# Properties predicted by machine learning for known or invented materials (not calculations)

ML-r²SCAN gives Hf₆Cu₂Ni₈RhAu [Pm] a r2SCAN plasma frequency of 3.09 eV.
ML-r²SCAN predicts that Pt₂Cu₄Zn [Immm] has a plasma energy ħω_p of 5.77 eV.